| Crystal | Symmetry | Theory | Result |
|---|---|---|---|
| tetragonal Ge5TeS9 | P4_2/n, tetragonal | ML-hybrid DFT (HSE06) | clamped-ion dielectric permittivity ε(∞) 4.90 |
| cubic AlLiK2H6(111) surface | - | ML-r²SCAN+rVV10 | specific surface energy 0.51 J/m2 |